Surrogate-model predictions for real and hypothetical materials.

non-crystalline 82.5SiO$_{2}$–14.4MgO–3.1Sc$_{2}$O$_{3}$ (mol%) | ML-r²SCAN+rVV10 (remark: a learned potential made the glass) | E$_{form}$: -3.00 eV/atom
non-crystalline Ge$_{42}$Te$_{28}$Se$_{30}$ | ML-r²SCAN+rVV10 (remark: a learned potential made the glass) | E$_{form}$: -0.05 eV/atom
non-crystalline Si$_{10}$Se$_{46}$Te$_{44}$ | ML-r²SCAN+rVV10 (remark: a learned potential made the glass) | E$_{form}$: -0.03 eV/atom
amorphous Co72B14Ta14 | ML-r²SCAN (remark: a learned potential made the glass) | E$_{form}$: 0.01 eV/atom
amorphous Zr57Si18Hf13N12 oxide | ML-r²SCAN+rVV10 (remark: a learned potential made the glass) | E$_{form}$: -3.36 eV/atom
amorphous Si73Ti15Al12 oxide | ML-r²SCAN+rVV10 (remark: a learned potential made the glass) | E$_{form}$: -3.02 eV/atom
non-crystalline Si$_{51}$N$_{21}$C$_{13}$H$_{15}$ (density 1.873 g/cm³) | ML-r²SCAN+rVV10 (remark: a learned potential made the glass) | E$_{form}$: -0.15 eV/atom
amorphous Ca53Ti47 oxynitride with 50% N | ML-r²SCAN+rVV10 (remark: a learned potential made the glass) | E$_{form}$: -2.32 eV/atom